Estimates, from a fitted model

compound | ML-estimated C11 [GPa]
Tl5InSn4S12 = 43
Ti5I2N6 = 260
LiZnF3 (Pm-3m) = 140
Nd0.1Ar0.9 (Fm-3m, no. 225) = 9
Rb3AsS3 = 28
Mn5C3 = 330
Cu3.72Ni0.28 = 200
AgMnF3 = 120